{"formula": "Sr7CuBr12 (strontium copper bromide)", "sg": "R-3, rhombohedral", "xc": "ML-hybrid DFT (HSE06)", "predicted bandgap energy [eV]": 0.72}
{"formula": "CaAuF5 (calcium gold fluoride)", "sg": "P21/c, monoclinic", "xc": "ML-hybrid DFT (HSE06)", "high-frequency dielectric constant": 2.32}
{"formula": "InBr3 (indium bromide)", "sg": "R-3c, rhombohedral", "xc": "ML-hybrid DFT (HSE06)", "high-frequency dielectric constant": 4.15}
{"formula": "Ga3PSe2", "sg": "R3m", "xc": "ML-r2SCAN+rVV10", "low-frequency dielectric constant": 9.6}
{"formula": "Cu4P8PdRu7", "sg": "R3, rhombohedral", "xc": "ML-DFT (r2SCAN)", "plasma frequency ωp [eV]": 2.29}
{"formula": "BaCu2(PO4)2", "sg": "P-1", "xc": "ML-DFT (r2SCAN)", "compression modulus [GPa]": 66}
{"formula": "P4/mmm SrNb4O6(001) on P-4m2 Si3Ge(112) [diamond structure (110)]", "xc": "ML-r2SCAN+rVV10", "remark": "this method failed a lab check", "ideal work of separation [J m-2]": 1.30}
{"formula": "amorphous titanium lutetium oxide (Ti0.81Lu0.19O1.905)", "xc": "ML-DFT (r2SCAN)", "remark": "a learned potential made the glass", "DC dielectric constant": 27.2}
{"formula": "BaSrCaSb2", "sg": "Cmc21", "xc": "ML-r2SCAN+rVV10", "remark": "without LO-TO splitting", "highest optical phonon frequency at Γ [1/cm]": 213}
{"formula": "CoCsH6NaRb", "sg": "P-1, triclinic", "xc": "ML-DFT (r2SCAN)", "electron band mass [m_e]": 1.04}
{"formula": "AlLiSeTe", "sg": "Cc, monoclinic", "xc": "ML-DFT (r2SCAN)", "remark": "without LO-TO splitting", "highest optical phonon frequency at Γ [1/cm]": 384}
{"formula": "Ga0.0625In0.9375As/Ga0.5In0.5As heterojunction, strained to GaSb (001)", "xc": "ML-HSE06 + SOC", "remark": "this method failed a lab check", "band offset CBM(In0.5Ga0.5As) − CBM(In0.9375Ga0.0625As) [eV]": 0.10}
{"formula": "Br8CdH2Mn", "sg": "P3121, trigonal", "xc": "ML-r2SCAN+U+rVV10", "electron band mass [m_e]": 5.5}
{"formula": "HfNa2STe2(110) surface", "sg": "Cmc21, orthorhombic", "xc": "ML-r2SCAN+rVV10", "surface energy σ [J m-2]": 0.32}
{"formula": "CeO2(111) (Fm-3m) on a SrTiO3(100) (Pm-3m) substrate", "xc": "ML-r2SCAN+rVV10", "remark": "this method failed a lab check", "ideal work of separation [J m-2]": 1.46}
{"formula": "SrLa2IrO6 (strontium lanthanum iridium oxide)", "sg": "Pmn21, orthorhombic", "xc": "ML-DFT (r2SCAN)", "electron band mass [m_e]": 9.9}
{"formula": "a-Se-Sb-Ga-Ge (5 at.% Sb, 5 at.% Ga and 3 at.% Ge, balance Se)", "xc": "ML-r2SCAN+D3", "remark": "a learned potential made the glass", "predicted band gap (tail states excluded) [eV]": 1.40}
{"formula": "ZrCu5/CdSe(10-10) contact", "xc": "ML-DFT (r2SCAN)", "interfacial energy γ [J m-2]": 0.22}
{"formula": "GaGe2Y", "sg": "Fm-3m, cubic", "xc": "ML-DFT (r2SCAN)", "plasma frequency ωp [eV]": 6.58}
{"formula": "Nd2MgUBi4S12", "sg": "P1", "xc": "ML-DFT (r2SCAN)", "low-frequency dielectric constant": 30.4}
{"formula": "NbAs2(001) (C2/m) on a MgB9N(0001) (R-3m) substrate", "xc": "ML-r2SCAN+rVV10", "remark": "this method failed a lab check", "ideal work of separation [J m-2]": 3.01}
{"formula": "AsHfMnO4(100) surface", "sg": "P21, monoclinic", "xc": "ML-r2SCAN+U+rVV10", "VBM depth below vacuum [eV]": 5.69}
{"formula": "ZrO2 covered by largely disordered ZrMo, with 2 O/nm² at the interface", "xc": "ML-DFT (r2SCAN)", "remark": "a learned potential made the glass; this method failed a lab check", "effective workfunction Φ_eff [eV]": 3.60}
{"formula": "V3FeO6 (vanadium iron oxide)", "sg": "R-3, rhombohedral", "xc": "ML-DFT (r2SCAN)", "shear modulus [GPa]": 84}